Surrogate-model predictions

monoclinic ZrO2 [P21/c], Nb on Zr's site next to Ti on Zr's site / estimated HSE06 / binding energy (positive if they attract) (Nb_Zr(-1) + Ti_Zr(-1) → Nb_Zr–Ti_Zr(-2)) -0.16 eV
α-quartz SiO2, Fe_i defect directly beside a single Si vacancy / surrogate HSE06 / binding energy in the neutral charge state 5.64 eV
silicon, Ag_Si-Ga_Si complex / ML-estimated HSE06 / binding energy of the neutral pair 1.33 eV
BAs [F-43m], Sb(i) [-1], zinc-blende / estimated HSE06 / migration barrier 1.66 eV
ZnS [F-43m], Y migration by the vacancy mechanism, zinc-blende, on Zn's site, paired with a vacancy of Zn, charge -1 / surrogate r2SCAN / migration barrier 1.57 eV
hafnon, HfSiO4, interstitial As atom with charge 0 / estimated r2SCAN / migration barrier 0.61 eV
wurtzite GaN, Sr substituting for Ga with a single N vacancy as its nearest neighbour / estimated HSE06 (remark: shallow levels aren't counted) / charge transition level (+2/0) below the conduction band minimum 2.16 eV
2H-WS2 [P63/mmc], Ca substituting for W with Si substituting for W as its nearest neighbour / ML-predicted HSE06 (remark: shallow levels aren't counted) / E(-1/-2) − E_VBM 0.69 eV
monoclinic HfO2, As_O-F_i pair / surrogate HSE06 / charge-conserving binding energy for As_O(+3) + F_i(-1) → As_O–F_i(+2) 2.28 eV
4H-SiC [P63mc], B occupying one C site with the Pd-on-Si substitution as its nearest neighbour / ML-predicted HSE06 / equilibrium binding energy at the valence band's top 1.7 eV
zincite (ZnO), S substituting for O directly beside one Y atom in place of a host Zn atom / ML-estimated HSE06 / binding energy (positive if they attract) (S_O(0) + Y_Zn(+1) → S_O–Y_Zn(+1)) -0.18 eV
zinc-blende SiGe [F-43m], As at a site normally held by Ge and the Ni_i defect on neighbouring sites, an ordered alloy / surrogate HSE06 / binding energy (positive if they attract) (As_Ge(+1) + Ni_i(0) → As_Ge–Ni_i(+1)) 0.03 eV